Surrogate-model predictions

Formula & Space group & System & Method & Remark & Result \\
\hline
HfO2 & P21/c & migration of interstitial Te, monoclinic, charge +2 & estimated r2SCAN & - & migration barrier 2.43 eV \\
bixbyite In2O3 & - & Fe on the In sublattice next to a single O interstitial & ML-estimated HSE06 & shallow levels aren't counted & 0/-1 level relative to the VBM 2.35 eV \\
hafnon, HfSiO4 & - & beryllium atom occupying a silicon site next to a vacant oxygen site & estimated HSE06 & shallow levels aren't counted & ε(-1/-2) above the valence band maximum 5.1 eV \\
rhombohedral LaAlO3 & R-3c & Ta atom occupying a La site beside Mg substituting for Al & estimated HSE06 & - & pair binding energy at total charge +2 0.42 eV \\
MgO & Fm-3m & Sb migration by the interstitial mechanism, rock-salt, charge +1 & surrogate r2SCAN & - & migration enthalpy 0.94 eV \\
silicon & - & one Co atom in an interstitial position in the first coordination shell of Sb at a site normally held by Si & ML-estimated HSE06 & - & binding energy (positive if they attract) (Fermi level at the valence band's top) -0.46 eV \\
w-AlN & - & substitutional W on the Al site adjacent to the Li_Al substitutional defect & ML-estimated HSE06 & shallow levels aren't counted & energy of the +2/+1 transition above the valence band top 0.68 eV \\
In0.5Ga0.5As, with In and Ga in alternate (001) planes (the real alloy is mostly random) & - & Ba on In's site next to Te on As's site & surrogate HSE06 & - & binding energy (attraction positive) for Ba_In(-1) + Te_As(+1) → Ba_In–Te_As(0) 0.4 eV \\
InGaZnO4 & P2/m & substitutional aluminum on the indium sublattice paired with an iron atom occupying an indium site, an ordered alloy & surrogate HSE06 & - & binding energy for Al_In(0) + Fe_In(+1) → Al_In–Fe_In(+1) 0.08 eV \\
rutile SnO2 & P42/mnm & carbon in place of one tin atom paired with substitutional tungsten on the tin sublattice & ML-predicted HSE06 & shallow levels aren't counted & thermodynamic charge transition level (+1/0) from the valence band 2.78 eV \\
α-quartz SiO2 & - & K_i defect and one Sn atom in place of a host Si atom side by side & ML-HSE06 & - & neutral complex dissociation energy 2.67 eV \\
monoclinic ZrO2 & P21/c & Mn on the Zr sublattice adjacent to substitutional F on the O site & ML-predicted HSE06 & - & fixed-charge binding energy (q = -2) 0.65 eV \\
h-BN & P63/mmc & La on B's site next to interstitial Cu & ML-HSE06 & shallow levels aren't counted & ε(+3/+2) referenced to the valence band edge 0.16 eV \\
TiO2 & - & As on the Ti site paired with a Ti vacancy with charge -3, rutile & estimated r2SCAN & - & migration barrier 1.85 eV \\
AlAs & F-43m & S migration by the vacancy mechanism, zinc-blende, on As's site, paired with a vacancy of As, charge 0 & ML-r2SCAN & - & migration energy 2.57 eV \\
sphalerite ZnSe & - & Li on Zn's site next to Sc on Zn's site & ML-predicted HSE06 & - & binding energy with the Fermi level at the valence band's top 0.42 eV \\